| compound | symmetry | theory | vibrational contribution to the free energy at 1000 K [meV/atom] |
|---|---|---|---|
| Fe9SnGe2Se12 | P-43m, no. 215 | ML-r2SCAN | -424 |